These calculated values have been blurred a little, so none is exact

monoclinic HfZrO4 in Pc, La–La complex (La_{Zr}–La_{Hf}), ordered alloy phase / approximate HSE06 hybrid DFT / E(0/−2) - E_VBM 1.1 eV
wurtzite AlN, vacancy–C complex (V_{Al}–C_{N}) / approximate HSE06 hybrid DFT (remark: C_N–v_Al(+5) can rearrange into a lower defect; C_N–v_Al(+5) may not be converged; C_N–v_Al(+4) can rearrange into a lower defect; C_N–v_Al(+4) may not be converged; C_N–v_Al can rearrange into a lower defect) / E(+5/+4) - E_VBM 0.41 eV
orthorhombic HfO2 in Pca21, N–La complex (N_{O}–La_{Hf}) / approximate HSE06 hybrid DFT / complex binding energy (energy released on pairing) for La_{Hf} (q = -1) + N_{O} (q = +3) → (La_{Hf}–N_{O}) (q = +2) 0.72 eV
wurtzite GaN in P63mc, Li–F complex (Li_{Ga}–F_{N}) / approximate HSE06 hybrid DFT / complex binding energy (energy released on pairing) for neutral pair from neutral constituents 6.87 eV